{"compound": "a-GaYO3/GaN heterojunction", "method": "ML-r2SCAN with hybrid band edges", "remark": "a learned potential made the glass; this method failed a lab check", "electron barrier [eV]": 0.98}
{"compound": "bilayer GaSnTe", "method": "ML-r2SCAN+rVV10", "remark": "this method failed a lab check", "work of separation [J/m²]": 0.243}
{"compound": "LaV3O9", "space_group": "P2_1/m, #11", "system": "point defect N(O)", "method": "an ML model of the study of a defect (r2SCAN, against HSE06's band edges)", "remark": "further charges may be stable", "defect's formation energy in mid-gap, under the growth that favours it [eV]": 4.24}
{"compound": "Ta3N5 (001) covered by TiSi (001)", "method": "ML-r2SCAN+rVV10 with HSE06 band edges", "remark": "this method failed a lab check", "electron barrier [eV]": 0.23}